# Output of a DFT surrogate for known or invented materials (not calculations)

We ran ML-r²SCAN on CrPt6Au [P4/mmm] and found that its ρ(300 K) is 22.9 uOhm cm.
We ran ML-r²SCAN on Cu2 Dy1 Ga2 [No. 129] and found that its ρ(300 K) is 17.6 uOhm cm.
We ran ML-PBEsol with spin–orbit coupling on Cu1 Pd1 Pt2 [No. 123] and found that its ρ(300 K) is 8.0 uOhm cm.
We ran ML-GGA-PBEsol on Co3 Cu4 [No. 166] and found that its ρ(300 K) is 3.51 uOhm cm.
When Cu3 Sn2 [No. 62] is calculated with ML-GGA-PBEsol, the ρ(300 K) is 10.2 uOhm cm.
When In2AsTe [P4/mmm] is calculated with ML-GGA-PBEsol, the ρ(300 K) is 15.9 uOhm cm.
We ran ML-GGA-PBEsol on ordered Zr0.5Ti0.5GaCo2 [No. 187] and found that its ρ(300 K) is 63 uOhm cm.
When Dy1 Ge3 Hf3 Nb4 Si1 [No. 187] is calculated with ML-GGA-PBEsol, the ρ(300 K) is 51 uOhm cm.